According to ML-r2SCAN meta-GGA, TlNbO2(PbSeO3)(SeO3) (P21/c) has a modulus of rigidity (G) of 18 GPa.
At the ML-r2SCAN+rVV10 level, the (0001) surface of TiP2Se6 (R3) shows a surface energy of 0.1 J/m².
At the ML-r2SCAN+rVV10 level, monolayer InSe on Pd(100) shows a W_ad (unrelaxed) of 1.4 J/m².
According to ML-HSE06 hybrid DFT, the Br_Se defect in SSe2Tb2 (P-3m1) (remark: further charges may be stable; 4f levels left out) has a trap level E_t − E_v (0/−) of 2.4 eV.